Estimated by a model fitted to DFT

[ML-predicted HSE06] ZB InP, Ag-on-In substitution in the first coordination shell of one H atom in an interstitial position: energy gain upon Ag_In(-2) + H_i(+1) → Ag_In–H_i(-1) = 1.33 eV
[ML-predicted HSE06] β-Si3N4, Ge_Si-Cr_i complex: binding energy (positive if they attract) (Fermi level at the valence band's top) = 0.01 eV
[ML-estimated HSE06] wurtzite AlN, extra, interstitial Al atom beside substitutional C on the N sublattice: binding energy of the complex formed via C_N(-1) + Al_i(+1) → C_N–Al_i(0) = 1.49 eV
[ML-estimated HSE06] Hf0.5Zr0.5O2 in hafnia's polar orthorhombic form, with Hf and Zr in alternate (001) planes, Ag on Hf's site next to P on O's site: binding energy of the pair in charge state +4 = 4.19 eV
[estimated HSE06] diamond (C), B substituting for C and Zn substituting for C on neighbouring sites: energy released by the reaction B_C(-1) + Zn_C(0) → B_C–Zn_C(-1) = 1.1 eV
[surrogate HSE06] zinc-blende AlAs, missing arsenic atom paired with interstitial iron: binding energy at E_F = the conduction band's bottom = 1.23 eV
[surrogate HSE06] wurtzite GaN, Ag replacing a Ga atom next to Sr in place of one Ga atom: binding energy of the complex formed via Ag_Ga(0) + Sr_Ga(0) → Ag_Ga–Sr_Ga(0) = 0.61 eV
[ML-predicted HSE06] hafnon, HfSiO4, one Se atom in place of a host O atom adjacent to the Al-on-Si substitution: binding energy (positive if they attract) (Al_Si(-1) + Se_O(+2) → Al_Si–Se_O(+1)) = 1.55 eV
[surrogate HSE06] rutile SnO2, N occupying one O site as a nearest neighbour of the Se_O substitutional defect: reaction energy gain for N_O(-1) + Se_O(0) → N_O–Se_O(-1) = 0.14 eV
[ML-HSE06] α-Al2O3, Y at a site normally held by Al in the first coordination shell of the Ba_Al substitutional defect: binding energy in the neutral charge state = 0.41 eV
[ML-estimated HSE06] bulk hexagonal BN, complex of substitutional N on the B site and a vacancy left by a missing N atom at nearest-neighbour separation: association energy for N_B(0) + v_N(-1) → N_B–v_N(-1) = 3.28 eV
[ML-HSE06] zircon, ZrSiO4, nearest-neighbor pair of the Zr vacancy and W on the Zr site: reaction energy gain for W_Zr(+2) + v_Zr(-4) → W_Zr–v_Zr(-2) = 2.67 eV
[surrogate HSE06] monoclinic HfO2, substitutional Fe on the Hf site and substitutional Nb on the Hf site on neighbouring sites: binding energy (positive if they attract) (Fe_Hf(-2) + Nb_Hf(+1) → Fe_Hf–Nb_Hf(-1)) = 0.68 eV
[ML-estimated HSE06] 3C-SiC, Ag_Si-P_Si complex: binding energy (positive if they attract) (between neutral defects) = 2.05 eV
[estimated HSE06] zinc-blende GaAs, substitutional Br on the As sublattice beside a Ba_Ga substitution: neutral binding energy = 1.64 eV
[ML-estimated HSE06] crystalline InGaZnO4, with Ga and Zn ordered in rows, In on the Zn site beside Be substituting for Zn: binding energy (positive if they attract) (Be_Zn(0) + In_Zn(+1) → Be_Zn–In_Zn(+1)) = 0.13 eV